Estimates for ideal, clean interfaces

trigonal GeO2(01-11)/tetragonal CaWO4(112) stack; ML-r2SCAN+rVV10; work of interfacial separation 1.16 J m⁻²
tetragonal Ti2N(210)/tetragonal NbRu(111) stack; ML-r2SCAN+rVV10; work of interfacial separation 4.35 J m⁻²